Machine-learning estimates, not calculations

Formula & Functional & W$_{sep}$ [J/m2] \\
\hline
orthorhombic palladium monosilicide (111) grown on orthorhombic ruthenium diboride (110) & ML-estimated r2SCAN+rVV10 & 3.1 \\
cubic carbon(110) grown on orthorhombic gadolinium aluminate (100) & ML-estimated r2SCAN+rVV10 & 1.8 \\
Pm-3m Mg3NF3(100) on I-42d AgAlSe2(101) & ML-estimated r2SCAN+rVV10 & 0.5 \\
monoclinic Ni$_{3}$Sn$_{4}$(100) grown on fcc palladium(110) & ML-estimated r2SCAN+rVV10 & 3.7 \\